Estimates, from a fitted model

compound | ML-estimated band-gap energy [eV]
Mg0.08Cd0.92Al2S4 3.88
Cs3Er3P4S16 3.11
Cu0.06Ba1.664H2.447Cl 2.91
SrSiAs2 1.44
Cs2LiYF6 10.36
Sr6B3BiSe12 1.89
Ni0.7Mn0.3O 3.25
SrZnGeS4 3.44
TeBr4 2.41
DyCrW0.2Mo0.8O6 1.81
Ba0.9Nb0.1CuSbSe3 1.42
In0.25Al0.75N 3.98
Yb2S3O12 3.92
Ag0.1Na1.9ZnSn2S6 2.74
Tl2CuSbS3 (P21/c) 1.35
Cs0.75Rb0.25Cl 7.96
HfSe0.4S1.6 1.73
LaYb3S6 1.76
N3Pt2Ta 1.02
BaLa2Se4 2.19
As2SeS2 2.03
SrGdAgS3 2.64
RbNa2AsS3.95Se0.05 (No. 121) 2.93